Estimates for ideal, clean interfaces

tetragonal TaRu(101)/hexagonal Zr₂N₂S(0001) was studied in ML-predicted r2SCAN+rVV10 (remark: this method failed a lab check: work of separation), where its ideal work of separation equals 3.21 J/m². Within ML-predicted r2SCAN+rVV10, trigonal germanium dioxide (101̄0)/rhombohedral Ba₃P₂O₈(0001) is found to have an ideal work of separation of 0.99 J/m². Within ML-predicted r2SCAN+rVV10, cubic LaNi₂(111)/cubic radium(110) is found to have an ideal work of separation of 1.02 J/m². P63/mmc WSe2(0001) on P2/c ZnWO4(110) was studied in ML-predicted r2SCAN+rVV10, where its ideal work of separation equals 0.34 J/m².